Neural-network predictions for real and hypothetical materials (not simulated directly):

Calculations on glassy 85.1ZrO2–7.5Ta2O5–7.5La2O3 (mol%) with ML-DFT (r2SCAN) (remark: a learned potential made the glass) yield a zero-frequency dielectric constant of 23.8.

Calculations on glassy 43.3ZrO2–39.8SiO2–17La2O3 (mol%) with ML-DFT (r2SCAN) (remark: a learned potential made the glass) yield a zero-frequency dielectric constant of 16.3.

With ML-DFT (r2SCAN), we obtain for glassy Si0.58B0.42O0.488N0.868 (remark: a learned potential made the glass) a zero-frequency dielectric constant of 5.91.

Calculations on glassy B49N14Si29H8 (ρ = 2.386 g/cm³) with ML-DFT (r2SCAN) (remark: a learned potential made the glass) yield a zero-frequency dielectric constant of 16.2.

With ML-DFT (r2SCAN), we obtain for glassy 81TiO2–15WO3–4SiO2 (mol%) (remark: a learned potential made the glass) a zero-frequency dielectric constant of 24.6.

With ML-DFT (r2SCAN), we obtain for glassy Si65N24C7H4 (ρ = 2.392 g/cm³) (remark: a learned potential made the glass) a zero-frequency dielectric constant of 13.7.

Calculations on glassy Al0.53Hf0.47O0.473N0.841 with ML-DFT (r2SCAN) (remark: a learned potential made the glass) yield a zero-frequency dielectric constant of 17.0.

With ML-DFT (r2SCAN), we obtain for glassy 58TeO2–42HfO2 (mol%) (remark: a learned potential made the glass) a zero-frequency dielectric constant of 16.9.

Calculations on glassy Ba0.53Hf0.47O0.588N0.588 with ML-DFT (r2SCAN) (remark: a learned potential made the glass) yield a zero-frequency dielectric constant of 17.1.

With ML-DFT (r2SCAN), we obtain for amorphous B86Al14 oxide (remark: a learned potential made the glass) a zero-frequency dielectric constant of 3.84.

Calculations on glassy 81.9GeO2–11.7HfO2–3.7Al2O3–2.7La2O3 (mol%) with ML-DFT (r2SCAN) (remark: a learned potential made the glass) yield a zero-frequency dielectric constant of 8.4.

With ML-DFT (r2SCAN), we obtain for amorphous Sn54In35La11 oxide (remark: a learned potential made the glass) a zero-frequency dielectric constant of 16.1.

Calculations on amorphous Hf70La23Y7 oxynitride with 33% N with ML-DFT (r2SCAN) (remark: a learned potential made the glass) yield a zero-frequency dielectric constant of 23.3.

Calculations on glassy 43SiO2–30ZnO–27MgO (mol%) with ML-DFT (r2SCAN) (remark: a learned potential made the glass) yield a zero-frequency dielectric constant of 7.8.

With ML-DFT (r2SCAN), we obtain for glassy 55.2SiO2–10.5Al2O3–17.7BaO–16.6SrO (mol%) (remark: a learned potential made the glass) a zero-frequency dielectric constant of 8.1.

Calculations on amorphous In94Sn4W2 oxide with ML-DFT (r2SCAN) (remark: a learned potential made the glass) yield a zero-frequency dielectric constant of 16.5.

With ML-DFT (r2SCAN), we obtain for glassy S8Sn13Te37Se42 (remark: a learned potential made the glass) a zero-frequency dielectric constant of 20.3.

Calculations on glassy 54PbO–46HfO2 (mol%) with ML-DFT (r2SCAN) (remark: a learned potential made the glass) yield a zero-frequency dielectric constant of 21.2.

Calculations on glassy Ge73Sb5Te14Se8 with ML-DFT (r2SCAN) (remark: a learned potential made the glass) yield a zero-frequency dielectric constant of 26.0.

Calculations on glassy 31.3Ga2O3–50.7SnO2–17.9Nb2O5 (mol%) with ML-DFT (r2SCAN) (remark: a learned potential made the glass) yield a zero-frequency dielectric constant of 14.5.

Calculations on glassy 71SnO2–16ZnO–13GeO2 (mol%) with ML-DFT (r2SCAN) (remark: a learned potential made the glass) yield a zero-frequency dielectric constant of 14.0.

Calculations on glassy Si38C43N19 (ρ = 2.856 g/cm³) with ML-DFT (r2SCAN) (remark: a learned potential made the glass) yield a zero-frequency dielectric constant of 11.8.

Calculations on glassy 89TiO2–11MgO (mol%) with ML-DFT (r2SCAN) (remark: a learned potential made the glass) yield a zero-frequency dielectric constant of 29.6.

Calculations on glassy 44.6Al2O3–23.2Sc2O3–21.4TiO2–10.7Nb2O5 (mol%) with ML-DFT (r2SCAN) (remark: a learned potential made the glass) yield a zero-frequency dielectric constant of 15.3.

With ML-DFT (r2SCAN), we obtain for glassy 51.5SiO2–45.4ZrO2–3.1Al2O3 (mol%) (remark: a learned potential made the glass) a zero-frequency dielectric constant of 9.8.

With ML-DFT (r2SCAN), we obtain for glassy 70.9Al2O3–29.1ZrO2 (mol%) (remark: a learned potential made the glass) a zero-frequency dielectric constant of 11.0.

With ML-DFT (r2SCAN), we obtain for glassy 72B2O3–15Nb2O5–9Al2O3–4P2O5 (mol%) (remark: a learned potential made the glass) a zero-frequency dielectric constant of 5.49.

Calculations on amorphous Nb76Ba24 oxide with ML-DFT (r2SCAN) (remark: a learned potential made the glass) yield a zero-frequency dielectric constant of 19.5.

Calculations on glassy 70.8Ta2O5–23HfO2–6.2Nb2O5 (mol%) with ML-DFT (r2SCAN) (remark: a learned potential made the glass) yield a zero-frequency dielectric constant of 19.0.

Calculations on glassy Si31N47H22 (ρ = 1.986 g/cm³) with ML-DFT (r2SCAN) (remark: a learned potential made the glass) yield a zero-frequency dielectric constant of 5.01.

Calculations on amorphous Si51B49 oxynitride with 48% N with ML-DFT (r2SCAN) (remark: a learned potential made the glass) yield a zero-frequency dielectric constant of 5.01.

Calculations on amorphous Zn53Ge28Sn19 oxide with ML-DFT (r2SCAN) (remark: a learned potential made the glass) yield a zero-frequency dielectric constant of 12.2.